Estimates for ideal, clean interfaces

[estimated r2SCAN+rVV10] AlGaN2 (100) (Pmc2_1) [wurtzite (11-20)] covered by YPt2 (110) (Fd-3m) (remark: this method failed a lab check: work of separation): ideal work of separation (W_sep) = 2.2 J/m2
[estimated r2SCAN+rVV10] NiSi (111)–Fe (110) interface (remark: this method has passed no lab check, and failed one on pairs that react): separation work = 4.1 J/m2
[estimated r2SCAN+rVV10] NdOCl (001) (P4/nmm) covered by Pd3Sn (110) (Pm-3m) (remark: this method failed a lab check: work of separation): ideal work of separation (W_sep) = 0.6 J/m2
[estimated r2SCAN+rVV10] Cu2CdSiTe4 (110) (I-42m) covered by InP (110) (F-43m): ideal work of separation (W_sep) = 0.8 J/m2